None of the values below was calculated or measured; each is a machine-learned estimate of what the named method would yield. Some random noise has been added.

Checked the estimated HSE06 complex binding energy (sum of the two neutral formation energies minus that of the neutral pair) for vanadium at an interstitial site immediately neighbouring As occupying one Si site in SiGe (F-43m) and got 0.37 eV.
In estimated HSE06, the neutral complex binding energy associated with the Zn_Si substitutional defect directly beside Mg on the Ge sublattice in SiGe is 1.6 eV.
Density functional theory with estimated HSE06 puts the total binding energy for the vacancy-dopant cluster S2InV in germanium (remark: all defects neutral) at about 5.1 eV.
For SiGe, ordered as zinc blende (the real alloy is random) containing the In_Ge substitutional defect and interstitial Hf as nearest neighbours, the estimated HSE06 pair dissociation energy (energy needed to split the neutral pair into isolated neutral defects) is 1.68 eV.
Estimated HSE06 | Fe at an interstitial site attached to a vacancy decorated with two Zn on adjacent substitutional sites in silicon | interstitial trapping energy (energy before capture minus energy after, neutral charge states throughout) | 2.5 eV
[estimated HSE06] The binding energy (energy released when two neutral defects form a neutral pair) for SiGe (F-43m) with one Ni atom in an interstitial position sitting right next to the Ru-on-Ge substitution is about 1.45 eV.
Going by estimated HSE06, the neutral complex binding energy for an extra Co atom between lattice sites immediately neighbouring In occupying one Ge site in SiGe (F-43m) should be 1.2 eV.
Our estimated HSE06 estimate of the capture energy (drop in energy on adding one neutral interstitial to the neutral cluster) for an extra B atom between lattice sites added to the vacancy-centred Si2V cluster in germanium is 6.5 eV.
Entry for Ge (Fd-3m) with Ca on the Ge sublattice sitting right next to one Be atom in place of a host Ge atom: estimated HSE06 complex binding energy (sum of the two neutral formation energies minus that of the neutral pair) = 1.9 eV.
The stepwise interstitial binding energy that estimated HSE06 assigns to a cluster of four C substituted next to a vacancy in Ge with B at an interstitial site attached (remark: all defects neutral) is about 4.03 eV.
Estimated HSE06 | the nearest-neighbour pair of S at an interstitial site and Ga at a site normally held by Si in SiGe, ordered as zinc blende (the real alloy is random) (remark: all defects neutral) | defect-defect binding energy | about 0.8 eV
The value we adopt for the estimated HSE06 binding energy (cost of moving the two defects far apart, all species neutral) of Br occupying one Ge site and an extra Mo atom between lattice sites on neighbouring sites in germanium is 2.0 eV.
If estimated HSE06 is used for the nearest-neighbour configuration of substitutional C on the Si site and Mg substituting for Si in SiGe, the resulting defect-pair binding energy (all species neutral, positive for attraction) is 0.09 eV.
We report the estimated HSE06 cluster binding energy (isolated neutral vacancy and dopants minus the neutral cluster) for a dopant-vacancy complex of composition B3V in Si (Fd-3m) as about 1.61 eV.
